## KRb3CaZn2F10 (R-3, No. 148)
ML-DFT-r2SCAN results
calculated density: 4.06 g cm⁻³

## Ho2SbSe (R-3m)
ML-r2SCAN+rVV10 results
calculated density: 8.49 g cm⁻³